O<sub>18</sub>ScTa<sub>6</sub>Y (space group P3, #143) (300 K) was studied in ML-DFT (r2SCAN), where its median heat-carrier speed equals 2.79 km s⁻¹.

Within ML-DFT (r2SCAN), SrSeO3 (space group P21/c) (at 300 K) is found to have a median heat-carrier speed of 2.37 km s⁻¹.